Estimates from a network trained on simulations for possibly hypothetical materials.

ML-HSE run on V2F3 (space group C2/m, #12), (110) surface, from the bulk band edges finished: valence band maximum below the vacuum level = 4.08 eV